Estimates for ideal, clean interfaces

crystal, functional, remark, work of separation [J/m²]
hafnium tritelluride (001) (P2_1/m)/Y4C5(010) (Pbam), surrogate r²SCAN+rVV10, -, 1.6
Pm-3m NiAl(110) on Pm-3n Mo3Ga(110), surrogate r²SCAN+rVV10, -, 4.3
C2/m Pt3Si(110) on P6422 TaSi2(10-10), surrogate r²SCAN+rVV10, -, 3.8
tantalum nitride (100) (Fm-3m)/ruthenium ditelluride (100) (Pa-3), surrogate r²SCAN+rVV10, this method failed a lab check: work of separation, 2
LaZn(111) (Pm-3m)/barium disilicate (100) (Pnma), surrogate r²SCAN+rVV10, this method failed a lab check: work of separation, 1
YZn(100) (Pm-3m)/NdPt2(110) (Fd-3m), surrogate r²SCAN+rVV10, -, 3.5
molybdenum dioxide (101) (P4_2/mnm)/Pd5B2(100) (C2/c), surrogate r²SCAN+rVV10, -, 2.6
sodium chloride (110) (Fm-3m)/gallium phosphide (110) (F-43m), surrogate r²SCAN+rVV10, -, 0.7